amorphous La2O3-TeO2 (molar ratio 53.8:46.2) was studied in ML-r2SCAN+rVV10 (remark: a learned potential made the glass), where its elastic modulus equals 61 GPa.